Estimates, from a fitted model

# ML-estimated volume per atom [Å³/atom]; ML-estimated enthalpy of formation from the elements [eV per atom]
U$_4$Rb$_2$Te$_4$O$_{25}$, 15.6 -2.25
USSb, 23 -1.28
Ru$_2$U$_2$Sr$_7$Cl$_2$O$_{17}$, 16.1 -2.87
hexagonal U-Cu compound UCu$_2$ (P6/mmm), 16.8 0.01
UGdHO$_5$, 13.2 -3.07
LaGaUO6, 14.1 -3.20
Cs2ThNb2O8, 18.3 -3.04
Cs2U3ZnO11, 17.3 -2.95
tetragonal U-Mg-Co compound U$_2$MgCo$_{12}$ (P4/nbm), 13.1 -0.09
NpBaAsH$_2$O$_7$, 13.6 -2.25
UP2Rb2CO9, 16.3 -2.67
PuPSBr7, 32 -1.04
U2Zr3Si4 (P21/c), 19.2 -0.81
NpTi, 19.8 -0.08
monoclinic ThTe$_2$O$_2$ (C2/m), 22 -2.21